These calculated values have been blurred a little, so none is exact

crystal & space group & case & functional & remark & result \\
\hline
wurtzite AlN & - & V_Al-V_N pair & approximate HSE06 & - & transition level for 0/-1 relative to the VBM 2.19 eV \\
zinc-blende GaP & F-43m & S_P substitution paired with a vacant Ga site & approximate HSE06 & at or just beyond a band edge in HSE06 & transition level for +1/0 relative to the VBM 0.11 eV \\
wurtzite GaN & - & Be occupying one Ga site paired with substitutional Sc on the Ga site at nearest-neighbour distance & approximate HSE06 & - & E(0/-1) − E_VBM 1.05 eV \\
bixbyite Y2O3 & - & Si in place of one Y atom paired with an O atom at an interstitial site & approximate HSE06 & the host may rearrange around Si_Y–O_i(+3) & energy of the +3/+1 transition above the valence band top 1 eV \\
β-Si3N4 & - & O atom occupying a N site beside substitutional C on the N sublattice & approximate HSE06 & - & transition level above valence band (+2/+1) 0.26 eV \\
quartz-type GeO2 & - & Al_Ge substitution next to P substituting for Ge & approximate HSE06 & - & transition level for +1/0 relative to the VBM 1.57 eV \\
monoclinic ZrO2 & - & Mg_Zr-Sc_Zr pair & approximate HSE06 & the host may rearrange around Mg_Zr–Sc_Zr(0) & position of the 0/-1 level above the VBM 1.68 eV \\
2H-WSe2 & P63/mmc & V_W defect directly beside P occupying one Se site & approximate HSE06 & P_Se–v_W(-3) may not be converged; P_Se–v_W can rearrange into a lower defect & -2/-3 level, VBM-referenced 1.78 eV \\
β-Ga2O3 & C2/m & nearest-neighbor pair of Ti replacing a Ga atom and a S_O substitution & approximate HSE06 & S_O–Ti_Ga(+5) may not be converged & E(+5/+3) − E_VBM 1.16 eV \\
monoclinic HfO2 & - & substitutional Si on the Hf site paired with substitutional Ti on the Hf site at nearest-neighbour distance & approximate HSE06 & - & transition level above valence band (+1/0) 0.57 eV \\
3C-SiC & - & C vacancy adjacent to the B_C substitutional defect & approximate HSE06 & - & transition level for 0/-1 relative to the VBM 2.36 eV \\
2H-WS2 & P63/mmc & 1NN complex of the N_S substitutional defect with a vacant S site & approximate HSE06 & N_S–v_S(-2) has its parts in two layers & (-1/-2) level measured from the valence band maximum 0.6 eV \\
sinoite (Si2N2O) & - & empty N lattice site and interstitial H on neighbouring sites & approximate HSE06 & v_N–H_i(0) can rearrange into a lower defect; v_N–H_i can rearrange into a lower defect & transition level above valence band (0/-2) 5.35 eV \\
HfSiO4 & I41/amd & Al on Si's site next to interstitial H & approximate HSE06 & - & transition level above valence band (0/-2) 5.23 eV \\
α-quartz SiO2 & - & Ga on the Si site next to S substituting for O & approximate HSE06 & - & position of the 0/-1 level above the VBM 2.86 eV \\
rutile SnO2 & P42/mnm & substitutional Zn on the Sn sublattice beside Ga replacing a Sn atom & approximate HSE06 & the host may rearrange around Ga_Sn–Zn_Sn(-1) & -1/-2 thermodynamic level (from VBM) 1.95 eV \\